Surrogate-model predictions

surrogate r2SCAN+rVV10 predicts that YMg(100) on a SrRuO3(010) substrate has a work of interfacial separation of 5.99 J/m^2.
surrogate r2SCAN+rVV10 gives Fm-3m Rh2P(100) on P-3m1 TiTe2(0001) a work of interfacial separation of 1.99 J/m^2.
surrogate r2SCAN+rVV10 predicts that cubic ZnS(111)B on a CuPN2(100) substrate has a work of interfacial separation of 1.53 J/m^2.
surrogate r2SCAN+rVV10 gives MoB(001) on a Ba2PCl(10-14) substrate (remark: this method failed a lab check: work of separation) a work of interfacial separation of 1.46 J/m^2.
surrogate r2SCAN+rVV10 gives YbIn(111) on an Ir(111) substrate a work of interfacial separation of 3.4 J/m^2.
surrogate r2SCAN+rVV10 gives ZrSi(111) on a HfSiO4(110) substrate (remark: this method failed a lab check: work of separation) a work of interfacial separation of 0.96 J/m^2.
surrogate r2SCAN+rVV10 predicts that C2/c Y2GeO5(10-1) on F-43m Li2AgSb(100) has a work of interfacial separation of 1.28 J/m^2.
surrogate r2SCAN+rVV10 gives I4/mmm Ba2ZrO4(001) on R-3m KHoS2(10-14) a work of interfacial separation of 1.13 J/m^2.
surrogate r2SCAN+rVV10 gives Hf(0001) on GaN(10−10) (wurtzite structure) (remark: this method failed its lab check) a work of separation (WoS) of 3.12 J/m^2.
surrogate r2SCAN+rVV10 gives Pm-3m HoHg(111) on I4/mcm Hf2Ge(101) a work of interfacial separation of 2.66 J/m^2.
surrogate r2SCAN+rVV10 gives LaRh2(111) on an InNbO4(010) substrate (remark: this method failed a lab check: work of separation) a work of interfacial separation of 2.14 J/m^2.
surrogate r2SCAN+rVV10 predicts that InTe(111) on a NbIr3(110) substrate has a work of interfacial separation of 2.85 J/m^2.
surrogate r2SCAN+rVV10 gives W2C(101) on an Ar(111) substrate (remark: this method failed a lab check: work of separation) a work of interfacial separation of 0.21 J/m^2.
surrogate r2SCAN+rVV10 gives Cr2AlC(10-10) on a Ba2ZnN2(110) substrate (remark: this method failed a lab check: work of separation) a work of interfacial separation of 1.55 J/m^2.
surrogate r2SCAN+rVV10 gives YCo5(0001) on a PbS(100) substrate (remark: this method failed a lab check: work of separation) a work of interfacial separation of 2.03 J/m^2.
surrogate r2SCAN+rVV10 gives Pnma Co2Si(101) on P-3m1 Ni2In3(0001) a work of interfacial separation of 2.75 J/m^2.
surrogate r2SCAN+rVV10 gives NaYS2(0001) on a Bi2O2S(021) substrate a work of interfacial separation of 0.82 J/m^2.
surrogate r2SCAN+rVV10 gives the graphite-type C(0001)–Zr(0001) interface (remark: this method failed its lab check) a work of separation (WoS) of 1.19 J/m^2.
surrogate r2SCAN+rVV10 predicts that SrAg5(0001) on a Ti2Se(010) substrate has a work of interfacial separation of 1.95 J/m^2.
surrogate r2SCAN+rVV10 predicts that Hf(0001) on a ZnO(0001)B substrate (remark: this method failed a lab check: work of separation) has a work of interfacial separation of 4.7 J/m^2.
surrogate r2SCAN+rVV10 predicts that ScB2(10-11) on a NiS(11-20) substrate has a work of interfacial separation of 2.42 J/m^2.
surrogate r2SCAN+rVV10 predicts that PtAs2(100) on a LaCuO2(01-12) substrate has a work of interfacial separation of 0.95 J/m^2.
surrogate r2SCAN+rVV10 predicts that TbZn(110) on a V6Si5(010) substrate has a work of interfacial separation of 3.08 J/m^2.
surrogate r2SCAN+rVV10 predicts that LuMg(111) on an Os(0001) substrate has a work of interfacial separation of 3.61 J/m^2.
surrogate r2SCAN+rVV10 predicts that TiSi(001) on a TiAl(101) substrate has a work of interfacial separation of 3.08 J/m^2.
surrogate r2SCAN+rVV10 gives cubic La(111) on a MgB2(10-10) substrate a work of interfacial separation of 4.25 J/m^2.
surrogate r2SCAN+rVV10 gives Nd(0001) on a ZrSi2(010) substrate a work of interfacial separation of 3.29 J/m^2.
surrogate r2SCAN+rVV10 gives F-43m SiC(111)B on Fm-3m CaF2(111) a work of interfacial separation of 0.65 J/m^2.
surrogate r2SCAN+rVV10 gives Al(111) on a Ca(110) substrate a work of interfacial separation of 1.42 J/m^2.
surrogate r2SCAN+rVV10 gives In(101) on a β-W(110) substrate a work of interfacial separation of 3.2 J/m^2.
surrogate r2SCAN+rVV10 gives Nb(110) on an AgAlSe2(110) substrate (remark: this method failed a lab check: work of separation) a work of interfacial separation of 2.41 J/m^2.
surrogate r2SCAN+rVV10 predicts that ZrSiS(001) on a LuPd(110) substrate has a work of interfacial separation of 1.6 J/m^2.